Q: What does ML-HSE06 with spin–orbit coupling give for the GaP0.875As0.125–Ga0.5In0.5P heterointerface, pseudomorphic on In0.375Ga0.625As(001) (remark: this method failed a lab check)?
A: The hole barrier from the first layer into the second is 0.3 eV.

Q: What does ML-HSE06 with spin–orbit coupling give for In0.9375Ga0.0625As0.1875P0.8125/Hg0.1875Cd0.8125S on InP(110) (remark: this method failed a lab check)?
A: The hole barrier from the first layer into the second is 0.8 eV.

Task: estimate the ML-HSE06 with spin–orbit coupling result for the Cd0.3125Hg0.6875Te–Mg0.1875Cd0.8125Te heterointerface, pseudomorphic on CdTe(110) (remark: this method failed a lab check).
Answer: hole barrier from the first layer into the second 0.5 eV

Q: What does ML-HSE06 with spin–orbit coupling give for the Zn0.9375Mg0.0625O–In0.0625Al0.75Ga0.1875N heterointerface, pseudomorphic on Al0.6875Ga0.3125N(0001) (remark: this method failed a lab check)?
A: The hole barrier from the first layer into the second is 0.6 eV.

Q: What does ML-HSE06 with spin–orbit coupling give for the AlP0.5625As0.4375–Ga0.0625Al0.9375As heterointerface, pseudomorphic on In0.125Al0.875As(001) (remark: this method failed a lab check)?
A: The hole barrier from the first layer into the second is -0.2 eV.

Task: estimate the ML-HSE06 with spin–orbit coupling result for the Ga0.25Al0.75P–AlP0.1875As0.8125 heterointerface, pseudomorphic on AlAs0.625P0.375(001) (remark: this method failed a lab check).
Answer: hole barrier from the first layer into the second -0.2 eV

Task: estimate the ML-HSE06 with spin–orbit coupling result for the In0.5Al0.125Ga0.375As–Al0.625Ga0.375As0.5625Sb0.4375 heterointerface, pseudomorphic on InP(001) (remark: this method failed a lab check).
Answer: hole barrier from the first layer into the second -0.2 eV

Task: estimate the ML-HSE06 with spin–orbit coupling result for Si0.25Ge0.75/Si0.34375Ge0.65625 on InP(110) (remark: this method failed a lab check).
Answer: hole barrier from the first layer into the second 0.1 eV

Q: What does ML-HSE06 with spin–orbit coupling give for InAs/In0.5Al0.25Ga0.25As0.3125P0.6875 on InP(001) (remark: this method failed a lab check)?
A: The hole barrier from the first layer into the second is 0.4 eV.

Q: What does ML-HSE06 with spin–orbit coupling give for the Ga0.875In0.125As–AlAs heterointerface, pseudomorphic on InP(110) (remark: this method failed a lab check)?
A: The hole barrier from the first layer into the second is 0.5 eV.

Task: estimate the ML-HSE06 with spin–orbit coupling result for the Ga0.4375In0.5625As–In0.75Ga0.25As0.25P0.75 heterointerface, pseudomorphic on In0.375Al0.625As(001) (remark: this method failed a lab check).
Answer: hole barrier from the first layer into the second 0.4 eV

Task: estimate the ML-HSE06 with spin–orbit coupling result for the Ga0.9375Al0.0625P–Al0.5625Ga0.4375P0.8125Sb0.1875 heterointerface, pseudomorphic on GaAs(001) (remark: this method failed a lab check).
Answer: hole barrier from the first layer into the second 0.0 eV

Q: What does ML-HSE06 with spin–orbit coupling give for the Cd0.9375Mg0.0625Se0.25Te0.75–Mg0.75Cd0.25Te heterointerface, pseudomorphic on CdS0.1875Te0.8125(001) (remark: this method failed a lab check)?
A: The hole barrier from the first layer into the second is 0.4 eV.

Q: What does ML-HSE06 with spin–orbit coupling give for Zn0.5625Cd0.4375S0.75Te0.25/Hg0.1875Zn0.1875Mg0.625S on GaAs(001) (remark: this method failed a lab check)?
A: The hole barrier from the first layer into the second is 1.2 eV.

Task: estimate the ML-HSE06 with spin–orbit coupling result for the In0.375Ga0.625As0.8125Sb0.1875–ZnTe heterointerface, pseudomorphic on MgSe(001) (remark: this method failed a lab check).
Answer: hole barrier from the first layer into the second 0.2 eV

Task: estimate the ML-HSE06 with spin–orbit coupling result for the In0.3125Al0.6875Sb–In0.125Ga0.875As0.5P0.5 heterointerface, pseudomorphic on Ge(110) (remark: this method failed a lab check).
Answer: hole barrier from the first layer into the second 1.2 eV

Task: estimate the ML-HSE06 with spin–orbit coupling result for the ZnTe0.25Se0.75–Ge0.21875Si0.78125 heterointerface, pseudomorphic on Si0.25Ge0.75(001) (remark: this method failed a lab check).
Answer: hole barrier from the first layer into the second -0.4 eV

Task: estimate the ML-HSE06 with spin–orbit coupling result for In0.875Al0.125As0.5625P0.4375/In0.4375Al0.25Ga0.3125As0.1875Sb0.8125 on InP(001) (remark: this method failed a lab check).
Answer: hole barrier from the first layer into the second -1.0 eV

Task: estimate the ML-HSE06 with spin–orbit coupling result for Cd0.3125Mg0.6875S/Cd0.6875Mg0.3125S0.875Se0.125 on Ge(110) (remark: this method failed a lab check).
Answer: hole barrier from the first layer into the second -0.5 eV

Task: estimate the ML-HSE06 with spin–orbit coupling result for In0.875Ga0.125As/Al0.0625Ga0.9375As0.625P0.375 on In0.75Al0.25As(001) (remark: this method failed a lab check).
Answer: hole barrier from the first layer into the second -0.1 eV

Task: estimate the ML-HSE06 with spin–orbit coupling result for the InP0.375As0.625–In0.8125Al0.1875P0.625Sb0.375 heterointerface, pseudomorphic on InP(001) (remark: this method failed a lab check).
Answer: hole barrier from the first layer into the second -0.3 eV

Q: What does ML-HSE06 with spin–orbit coupling give for the GaN–In0.0625Al0.6875Ga0.25N heterointerface, pseudomorphic on GaN(10−10) (remark: this method failed a lab check)?
A: The hole barrier from the first layer into the second is 0.4 eV.

Q: What does ML-HSE06 with spin–orbit coupling give for the Ga0.75Al0.25N–Al0.8125In0.1875N heterointerface, pseudomorphic on In0.125Al0.875N(0001) (remark: this method failed a lab check)?
A: The hole barrier from the first layer into the second is 0.1 eV.

Q: What does ML-HSE06 with spin–orbit coupling give for the AlSb0.4375As0.5625–ZnTe0.3125Se0.6875 heterointerface, pseudomorphic on ZnSe(001) (remark: this method failed a lab check)?
A: The hole barrier from the first layer into the second is 0.6 eV.